{"formula": "P4O6", "sg": "No. 11", "case": "Br(O)", "xc": "an ML model of the study of a defect (r²SCAN+rVV10, against HSE06's band edges)", "remark": "further charges may be stable", "defect's formation energy in mid-gap, under the growth that favours it [eV]": 1.9}
{"formula": "ErRuIr2", "sg": "Cmcm", "xc": "ML-r²SCAN", "formation energy [eV/atom]": -0.5}
{"formula": "Zn4SnPd2O10", "sg": "No. 5", "xc": "ML-r²SCAN", "shear modulus [GPa]": 56}
{"formula": "LaN", "sg": "Fm-3m", "case": "(311) surface, from the bulk band edges", "xc": "ML-r²SCAN", "ionization energy [eV]": 2.4}
{"formula": "crystalline Mo3WC4/a-HfO2 gate stack", "xc": "ML-r²SCAN", "remark": "a learned potential made the glass; this method failed a lab check", "effective work function [eV]": 4.3}
{"formula": "Ti2AlN on GaN(10-10)", "xc": "ML-r²SCAN", "interface energy [J/m²]": -1.5}
{"formula": "In0.8125Ga0.1875As0.5625P0.4375/Al0.625Ga0.375As0.4375Sb0.5625 heterostructure (substrate: In0.25Al0.75As(001))", "xc": "ML-HSE06 + SOC", "remark": "this method failed a lab check", "electron barrier from the first layer into the second [eV]": 0.8}
{"formula": "(105)-oriented Be3In2O4 surface", "sg": "No. 119", "xc": "ML-r²SCAN+rVV10", "surface energy [J/m2]": 0.8}
{"formula": "Zr2Ag/6H-SiC (0001) interface", "xc": "ML-r²SCAN with HSE06 band edges", "remark": "this method failed a lab check", "electron barrier [eV]": 1.0}
{"formula": "GdBiCr2O6", "sg": "No. 31", "case": "Zn(Bi)", "xc": "ML-r²SCAN with HSE06 band edges", "remark": "further charges may be stable", "transition level above valence band (+1/0) [eV]": 0.4}
{"formula": "Pb (111)/thortveitite-type Sc2Si2O7 (111) interface", "xc": "ML-r²SCAN+rVV10", "remark": "this method failed a lab check", "work of separation [J/m²]": 0.4}
{"formula": "HfPt2IBr", "sg": "No. 5", "xc": "ML-HSE06+D3", "predicted band gap [eV]": 0.8}
{"formula": "Ta2Co3Be", "sg": "No. 194", "xc": "ML-r²SCAN", "bulk modulus [GPa]": 223}
{"formula": "K6SrSn2", "sg": "R-3m", "case": "(0001) surface", "xc": "ML-r²SCAN", "work function [eV]": 1.9}
{"formula": "In0.75Ga0.25As0.4375P0.5625/AlAs heterostructure (substrate: InP0.9375Sb0.0625(001))", "xc": "ML-HSE06 + SOC", "remark": "this method failed a lab check", "electron barrier from the first layer into the second [eV]": 0.5}
{"formula": "(30-1)-oriented Y11MnGa20O48 surface", "sg": "No. 5", "xc": "ML-r²SCAN", "ionization energy [eV]": 5.3}
{"formula": "melt-quenched amorphous Hf17.9Si6.5Ta4.9Zr3.3O67.5", "xc": "ML-r²SCAN", "remark": "a learned potential made the glass", "static dielectric constant": 15}
{"formula": "ZnS1−xTex (x = 0.1875)/ZnSe heterostructure (substrate: GaAs(001))", "xc": "ML-HSE06 + SOC", "remark": "this method failed a lab check", "electron barrier from the first layer into the second [eV]": -0.1}
{"formula": "ordered Sc0.125Ga0.875N", "sg": "No. 8", "case": "vanadium on the Sc site, in the growth regime where the defect forms most readily", "xc": "ML-r²SCAN with HSE06 band edges", "remark": "further charges may be stable", "formation energy with Fermi level in mid gap [eV]": -0.5}
{"formula": "CaBe8AlN7", "sg": "No. 136", "xc": "ML-r²SCAN", "electronic permittivity": 4.5}
{"formula": "Cs2LaCeYSe6", "sg": "C2/m", "case": "La vacancy", "xc": "ML-HSE06", "remark": "further charges may be stable", "transition level above valence band (0/-1) [eV]": 0.8}
{"formula": "Ag (001)/wolframite-type InTaO4 (010) interface", "xc": "ML-r²SCAN+rVV10", "remark": "this method failed a lab check", "work of separation [J/m²]": 1.0}
{"formula": "(112)-oriented ScRh3 surface", "sg": "No. 139", "xc": "an ML model of the study of adsorption in HSE06 (starting from r²SCAN's structures)", "adsorption energy of F by HSE06 [eV]": -1.2}
{"formula": "(11-1)-oriented TaVFe2Sb2 surface", "sg": "No. 6", "xc": "ML-PBEsol", "surface energy [J/m2]": 2.2}